Estimates for ideal, clean interfaces

| Compound | Method | Remark | Work of separation (WoS) [J/m2] |
|---|---|---|---|
| cubic Ni3Ge (110)/orthorhombic Cs2S (100) stack | surrogate r2SCAN+rVV10 | this method failed a lab check: work of separation | 0.58 |